Surrogate-model predictions for possibly hypothetical materials (not simulated directly)

Calculations on a (201) slab of YSn2Bi in P4/mmm with an ML model of the study of adsorption in HSE06 (starting from r²SCAN's structures) yield an adsorption energy of H by HSE06 of 0.30 eV.
Calculations on a (010) slab of Nb2ScPtC2 in Cmcm with ML-r²SCAN yield an adsorption energy of H by r2SCAN of -0.68 eV.
Calculations on the (105) surface of YPd4 in Imma with ML-r²SCAN yield an adsorption energy of O by r2SCAN of -0.01 eV.
With an ML model of the study of adsorption in HSE06 (starting from r²SCAN's structures), we obtain for a (100) slab of SrNbWO6 in P21/c an adsorption energy of Cl by HSE06 of -1.61 eV.
With an ML model of the study of adsorption in HSE06 (starting from r²SCAN+rVV10's structures), we obtain for a (10-10) slab of InCr3Te3 in P63/m an adsorption energy of CO by HSE06 of -0.58 eV.
Calculations on a (001) slab of Ca2CuNi2 in Immm with an ML model of the study of adsorption in HSE06 (starting from r²SCAN's structures) yield an adsorption energy of O by HSE06 of -1.15 eV.
With ML-r²SCAN, we obtain for a (100) slab of As2PtGe in P21/m an adsorption energy of F by r2SCAN of -0.31 eV.
Calculations on a (103) slab of CaRu2Ge2 in I4/mmm with an ML model of the study of adsorption in HSE06 (starting from r²SCAN's structures) yield an adsorption energy of O by HSE06 of -0.38 eV.
With ML-RPBE, we obtain for the (111) surface of BaRu2Ge2 in Fddd an adsorption energy of H by RPBE of -0.80 eV.
With ML-RPBE, we obtain for the (111) surface of Nb2ZnAl5 in P4/mmm an adsorption energy of N by RPBE of -1.19 eV.
Calculations on a (20-1) slab of Au3In2Sn2 in C2/m with an ML model of the study of adsorption in HSE06 (starting from r²SCAN's structures) yield an adsorption energy of H by HSE06 of 0.27 eV.
With ML-RPBE, we obtain for a (110) slab of Ba2Ta2Ti3Pt2 in Amm2 an adsorption energy of O by RPBE of -2.87 eV.